Estimates, from a fitted model

ML-estimated band-gap energy [electron volts]:
Si0.55Sn0.45H6CI3N: 1.55
Na2La2SiS6: 3.44
Mg$_{2}$ZnS$_{3}$ (magnesium zinc sulfide): 4.31
NaCO₄P₄H₄: 5.00
KLi$_{5}$S$_{3}$ (potassium lithium sulfide): 4.03
OSb$_{4}$Sr$_{3}$: 0.74
Na$_{4}$SnTe$_{3}$ (sodium tin telluride): 1.61
Zn0.87Co0.13O: 3.24
BaY2Zr2S8: 1.83
SmCd(NO$_{3}$)$_{2}$: 3.90
TaCs₃Se₄: 2.82
Ag1.8S0.3Te0.7: 0.40
Ag0.02Na3.98PbO4: 2.30
Fe$_{2}$HgSe$_{4}$ (iron mercury selenide): 0.55
Al$_{0.1}$Ga$_{0.9}$P (aluminum gallium phosphide): 2.28
LiDySb$_{4}$O$_{12}$: 3.85
K$_{6}$H$_{2}$Se$_{3}$I$_{20}$: 1.45
HfAl$_{6}$Tl$_{4}$Ni$_{3}$S$_{16}$: 1.76
Ca$_{2}$AlBrO$_{3}$: 5.83
Ce$_{0.77}$La$_{0.23}$O$_{1.925}$ (cerium lanthanum oxide): 3.20
EuGeSbO: 0.61
Ag$_{2}$TeO$_{4}$ (space group Fd$\bar{3}$m): 2.08
Mn$_{0.9}$Pb$_{0.1}$Se (manganese lead selenide): 2.10
EuP₄Se₇: 1.64
CeZn2.25Mg0.75P3: 0.59
CuZnSO: 1.20
ZnHg$_{2}$SeO$_{6}$: 3.01
Ce2N2O: 1.81
EuHgSiSe$_{4}$: 2.16
Lu$_{2}$Bi$_{4}$O$_{9}$ (lutetium bismuth oxide): 2.79
Rb$_{3}$Ta$_{2}$NS$_{11}$: 2.15
La$_{0.8}$Nd$_{0.2}$CrO$_{3}$ (lanthanum neodymium chromium oxide): 2.93